Rough figures, taken from calculations and perturbed at random.

Note that the approximate r²SCAN E(Si site, 3rd atomic layer of Si) − E(main interface site) for substitutional In on Ge or Si sites at the Si$_{0.75}$Ge$_{0.25}$/Si(001) interface (sheet concentration of 1.69×10¹⁴ atoms/cm²) (remark: the alloy is an ordered stand-in) is 0.0 eV.
Evaluating the work of adhesion W$_{ad}$ for rigid separation for a-ZrO$_2$ covered by Rh$_3$Ru (remark: a learned potential made the glass) with approximate r²SCAN gives 1.6 J m-2.
Here the E$_a$ for diffusion for vacancy-mediated Sn diffusion on the Ru sublattice in Ru is given by approximate r²SCAN as 4.7 eV.
In this work, the pair binding energy (positive = bound) for neutral defects for the vacancy-Al pair (V$_{\mathrm{O}}$–Al$_{\mathrm{Sn}}$) in rutile SnO$_2$ (P4$_2$/mnm) at the approximate HSE level is about 2.6 eV.
For the activation barrier for migration along the (0 1 0) plane (upper bound) for Co interstitial migration in polar orthorhombic HfO$_2$ (triply positive) (remark: At the highest saddle the closed shell isn't the lowest electronic state; If the spin changes on the way, to 4 unpaired electrons, the barrier in r2SCAN could be as low as 2.86 eV; If the spin changes on the way, to 4 unpaired electrons, the barrier in HSE06 could be as low as 2.84 eV; If the spin changes on the way, to 2 unpaired electrons, the barrier in r2SCAN in the smaller cell could be as low as 3.11 eV), the approximate r²SCAN value is about 4.1 eV.
The approximate HSE pair binding energy (positive = bound) for neutral defects for the Sn-S pair (Sn$_{\mathrm{In}}$–S$_{\mathrm{P}}$) in InP is about 0.2 eV.
When S_Si at the a-Ti$_{0.62}$(Si,Ge)0.38/Si$_{0.5}$Ge$_{0.5}$ contact (sample 3, plane 5, site 1, neighbours: 1 Ge, 3 Si) is treated with approximate r²SCAN (VASP, relaxed), the bulk-to-site segregation energy is -0.66 eV.
We consider Na migration by the interstitial mechanism in GaP (F-43m, zinc-blende, charge +1), for which the approximate r²SCAN energy barrier for three-dimensional migration is 1.05 eV.
